A fitted model's guesses for real and hypothetical materials (not first-principles results)

ML-r2SCAN with spin–orbit coupling gives Ba4IrSbO (I4mm) a r2SCAN Eg w/ SOC of 0.27 eV. ML-r2SCAN meta-GGA predicts that Be15TiS16 (I-43m) (at 300 K) has a median lifetime of heat-carrying phonons of 23.7 ps. ML-r2SCAN shifted to the HSE06 gap predicts that Ga4GeS4 (No. 205) has an α_direct at λ = 589 nm of 0.0 per μm. ML-r2SCAN meta-GGA gives the (01-18) surface of AgInS2 (R-3m) a predicted band gap at the surface of 0.39 eV.